Estimates, from a fitted model

Regarding TeI2, its ML-estimated ionization energy IE is 5.9 eV.